Estimates from a network trained on simulations for materials that may not exist

ML-DFT (r2SCAN) run on Y3In5O12 [I-43m] finished: size of hydrostatic d = 0.06 pC/N
ML-DFT (r2SCAN) run on Li2MgSnS4 [Pmn21] finished: size of hydrostatic d = 0.72 pC/N
ML-r2SCAN+U and HSE06 run on Ti2O2F3 [Cc] finished: size of hydrostatic d = 2.38 pC/N
ML-DFT (r2SCAN) run on Bi2(PO4)Cl [Ama2] finished: size of hydrostatic d = 14.21 pC/N
ML-DFT (r2SCAN) run on KNaGeSe3 [Pna21] finished: size of hydrostatic d = 3.26 pC/N
ML-DFT (r2SCAN) run on Y2Na2Se3S [Cm] finished: size of hydrostatic d = 0.62 pC/N
ML-r2SCAN+U and HSE06 run on CaMnZr2O6 [P42mc] finished: size of hydrostatic d = 3.39 pC/N
ML-r2SCAN+rVV10 and r2SCAN run on Sn5Bi2B5Sb3Te20 [Cm] finished: size of hydrostatic d = 7.56 pC/N